Output of a DFT surrogate for real and hypothetical materials (not calculations).

* BaSiSe₂S (Pnma, no. 62): ML-r2SCANh ion-clamped dielectric constant 4.93
* SrPd₂PtF₁₂ (Pmc2₁, no. 26): ML-r2SCAN and HSE06 ion-clamped dielectric constant 3.35
* double perovskite Ca₂GaTaO₆: ML-r2SCAN meta-GGA electronic dielectric permittivity εel (r2SCAN meta-GGA) 4.19
* Ni₃Al₄O₉ (P6₃cm, no. 185): ML-r2SCAN meta-GGA ion-clamped dielectric constant 3.81
* RbAlP₂O₇ (P1̄, no. 2): ML-r2SCAN meta-GGA electronic dielectric permittivity εel (r2SCAN meta-GGA) 2.49
* Zn₂HfO₄ (Fd3̄m, no. 227): ML-r2SCAN meta-GGA ion-clamped dielectric constant 4.13
* As2Se2S (R-3m): ML-HSE06+D3 ion-clamped dielectric constant 25.3
* Sr4CdO5 (R-3m): ML-r2SCAN meta-GGA electronic dielectric permittivity εel (r2SCAN meta-GGA) 3.84
* Ni₆Mo₂Sb₂O₁₇ (R32, no. 155): ML-r2SCAN+U and HSE06 ion-clamped dielectric constant 3.86
* FrY₅S₈ (C2/m, no. 12): ML-HSE06 hybrid DFT ion-clamped dielectric constant 4.85
* Ba₄Ca₂Lu₃Sb₃O₁₈ (P1, no. 1): ML-r2SCAN meta-GGA electronic dielectric permittivity εel (r2SCAN meta-GGA) 3.90
* K₂Na₃SiP₃ (Pnma, no. 62): ML-r2SCAN meta-GGA electronic dielectric permittivity εel (r2SCAN meta-GGA) 5.37